In place of calculations or measurements, all entries below give a machine-learned model's estimate of what the named method would yield. Some random noise has been added.

Surrogate HSE06 | the P-on-O substitution with Nb at an interstitial site as its nearest neighbour in rutile TiO2 | association energy (energy released on pairing, with all species neutral) | 1.6 eV
The association energy (energy released on pairing, with all species neutral) that surrogate HSE06 assigns to the first-neighbour pair formed by a single Cr interstitial and the Co_i defect in CeO2 is 0.9 eV.
With exchange and correlation described by surrogate HSE06, the binding energy (cost of moving the two defects far apart, all species neutral) for one Ga atom in place of a host Zn atom in the first coordination shell of the Se vacancy in ZnSe is 1.1 eV.
Note that the surrogate HSE06 pairing energy (isolated neutral defects minus neutral pair, positive if bound) for a pair of adjacent defects in bulk 2H-WS2 comprising P substituting for S and one N atom in place of a host S atom is 0.59 eV.
With exchange and correlation described by surrogate HSE06, the neutral complex binding energy for the first-neighbour pair formed by Ti at an interstitial site and Te on the O sublattice in ZrSiO4 is 0.66 eV.
The surrogate HSE06 defect-defect binding energy for hafnon, HfSiO4 with the Mn_Hf substitutional defect sitting right next to interstitial Nb (remark: all defects neutral) is 9.77 eV.
For a complex of the Pd_i defect and a single H atom replacing As at nearest-neighbour separation in In0.5Ga0.5As, with In and Ga in alternate (001) planes (the real alloy is mostly random) (remark: all defects neutral), the pairwise binding energy expected from surrogate HSE06 is 1.9 eV.
Based on surrogate HSE06, the binding energy (drop in energy from two distant neutral defects to one neutral pair) for a pair of adjacent defects in C (Fd-3m) comprising Zn on a host lattice site and one Pt atom in an interstitial position is estimated at 6.7 eV.
Turning to the Na_W substitutional defect and a single Au atom replacing W in adjacent positions in the WSe2 (P63/mmc) lattice, the surrogate HSE06 complex binding energy (sum of the two neutral formation energies minus that of the neutral pair) amounts to 0.9 eV.
For a defect pair in bixbyite In2O3 with an interstitial Sc atom next to Br substituting for O, the neutral binding energy (referenced to the two isolated neutral defects, positive if pairing is favoured) expected from surrogate HSE06 is -1.95 eV.
The binding energy (energy released when two neutral defects form a neutral pair) obtained with surrogate HSE06 for tetragonal SrTiO3 in which an empty Sr lattice site has captured interstitial N is 1.57 eV.
Surrogate HSE06 predicts the binding energy (separated minus paired, all defects neutral) for a defect pair in AlAs (F-43m) with P at a site normally held by As next to Au at a site normally held by Al to be 0.3 eV.
For the binding energy (energy released when two neutral defects form a neutral pair) of the nearest-neighbour pair of the Bi_Mg substitutional defect and a single Cu interstitial in rock-salt MgO, surrogate HSE06 yields 0.7 eV.
Turning to the Br_O substitutional defect paired with Sc on the Ti sublattice at nearest-neighbour distance in anatase TiO2, the surrogate HSE06 pair binding strength (energy by which the neutral pair lies below its separate neutral constituents) amounts to 3.6 eV.
Checked the surrogate HSE06 binding energy (energy released when two neutral defects form a neutral pair) for Na substituting for Be and one Au atom in an interstitial position on neighbouring sites in BeO and got 2.1 eV.
Entry for a defect pair in monoclinic ZrO2 with the Ta_i defect next to an extra Ta atom between lattice sites: surrogate HSE06 defect-pair binding energy (all species neutral, positive for attraction) = -0.31 eV.
